Surrogate-model predictions

polar orthorhombic HfO2, one Nb atom in place of a host Hf atom in the first coordination shell of a single La atom replacing Hf
functional: ML-HSE06
binding energy for E_F pinned at the host's own trapped hole's level: 0 eV